- Ca2MnReSe6 [P1]: ML-r2SCAN+U incompressibility 43.6 GPa
- Cd0.3125Mg0.6875Se/MgSe on Zn0.4375Cd0.5625Se(110): ML-HSE06 + spin-orbit coupling (remark: this method failed a lab check) band offset CBM(MgSe) − CBM(Cd0.3125Mg0.6875Se) 0.44 eV